Estimates for ideal, clean interfaces

[ML-predicted r²SCAN+rVV10] Pm-3m RuAl(110) on Pm-3m Cu3Au(110): W_sep = 3.35 J/m2
[ML-predicted r²SCAN+rVV10] cubic CoSi(100)/rock-salt NdTe(100) stack: W_sep = 2.2 J/m2
[ML-predicted r²SCAN+rVV10] monoclinic Li3TaO4(001)/brownmillerite Ba2In2O5(100) stack: W_sep = 1.73 J/m2
[ML-predicted r²SCAN+rVV10] cubic PbS(111)/monoclinic V2O5(001) stack: W_sep = 0.46 J/m2
[ML-predicted r²SCAN+rVV10] fcc Cu(110)/tetragonal BaTe2(100) stack (remark: this method failed a lab check: work of separation): W_sep = 1.3 J/m2
[ML-predicted r²SCAN+rVV10] hexagonal Co(0001)/cubic CoSi2(110) stack: W_sep = 4.37 J/m2
[ML-predicted r²SCAN+rVV10] P63/mcm Ti5Si3(10-11) on R-3m KNdS2(0001) (remark: this method failed a lab check: work of separation): W_sep = 0.55 J/m2
[ML-predicted r²SCAN+rVV10] cubic Cs2TeCl6(100)/trigonal GeO2(01-11) stack: W_sep = 0.4 J/m2
[ML-predicted r²SCAN+rVV10] cubic CdTe(110)/cubic antiperovskite Ca3PN(110) stack: W_sep = 1.05 J/m2
[ML-predicted r²SCAN+rVV10] tetragonal Sn(110)/rhombohedral KHoS2(10-14) stack (remark: this method failed a lab check: work of separation): W_sep = 0.57 J/m2
[ML-predicted r²SCAN+rVV10] hexagonal BaAg5(0001)/β-Mn-type Mo3Al2C(100) stack: W_sep = 2.39 J/m2
[ML-predicted r²SCAN+rVV10] cubic BaSe(100)/zircon-type CaCrO4(101) stack: W_sep = 0.6 J/m2